Formula	Symmetry	Functional	net spin moment [μB/atom]
Sr7CaMgIn40Cu7	P-3m1	ML-r²SCAN	0.000